Machine-learning estimates, not calculations

| Formula | Theory | Work of separation per unit area [J/m^2] |
|---|---|---|
| chalcopyrite CuInTe2 (001) deposited on cubic SrSe (100) | ML-predicted r²SCAN+rVV10 | 0.3 |